Formula & Symmetry & Functional & Rms Fermi velocity [×10⁵ m/s] \\
\hline
Hf6Au7Rh16 & Fm-3m & ML-DFT-r2SCAN & 3.0 \\
Ca6NiPt2Pb6 & C2/m & ML-DFT-r2SCAN & 4.7 \\
Sc5Ti10Zn3 & I-43m & ML-DFT-r2SCAN & 1.3 \\
Sc4Co2PtRh & R-3m & ML-DFT-r2SCAN & 5.6 \\
Sc6Pd7Al17 & Fm-3m & ML-DFT-r2SCAN & 3.2 \\
Mg4Co7Ge & P-3m1 & ML-DFT-r2SCAN & 3.8 \\
BaCa2Pt6 & Pmmm & ML-DFT-r2SCAN & 4.2 \\
Ti5Co6Al & Immm & ML-DFT-r2SCAN & 3.1 \\
BaSn2Te4 & I4/m & ML-r2SCAN+rVV10 & 5.1 \\
La2CoCu & P2_1/m & ML-DFT-r2SCAN & 2.9 \\
SrNb15C8 & C2 & ML-DFT-r2SCAN & 2.3 \\
CrPt5 & Cmmm & ML-DFT-r2SCAN & 3.2 \\